# Properties predicted by machine learning for materials that may not exist (not calculations)

1. Ti6TbGe6 in Amm2: ML-r²SCAN (remark: 4f levels left out) predicted band-gap energy 0.0 eV
2. a-(Ta2O5)0.66(La2O3)0.34: ML-r2SCAN+rVV10 (remark: a learned potential made the glass) ΔE_f -3.3 eV per atom
3. Cu(111) coating on PdSi(111) (MnP structure): ML-r2SCAN+rVV10 (remark: this method failed a lab check) reversible work per unit area to separate the interface into two free surfaces 2.9 J m⁻²
4. HfZrRh2Sb2 in Pm: ML-r²SCAN electron band mass 1.0 m₀